| Crystal | Symmetry | Method | Unscreened Drude ħω_p [eV] |
|---|---|---|---|
| Hf2GaSnMo2 | I4mm | ML-r2SCAN | 3.61 |
| Ti2NbGa intermetallic | P4/mmm | ML-r2SCAN | 4.07 |
| Ga10HfIrNiPt3Sc12 | I4mm | ML-r2SCAN | 2.25 |
| BaMnMgP (barium manganese magnesium phosphide) | P4/nmm | ML-r2SCAN | 2.34 |
| Sc3As2N | P-3m1 | ML-r2SCAN | 2.15 |
| TiIn2Sn intermetallic | Cmce | ML-r2SCAN | 3.39 |
| ZrCu10Pd4W3 intermetallic | Pm | ML-r2SCAN | 3.79 |
| Cu3Zn2Al intermetallic | P-3m1 | ML-r2SCAN | 8.77 |
| Ca2Mg5ScAl3Ni4 | C2/m | ML-r2SCAN | 3.78 |
| Au2B6Co15W3Zn4 | P3m1 | ML-r2SCAN | 2.40 |
| SrRu2Pt3 intermetallic | P6/mmm | ML-r2SCAN | 4.74 |
| Ba6Fe4O24Pt2Ru2V | P-3m1 | ML-r2SCAN+U | 0.93 |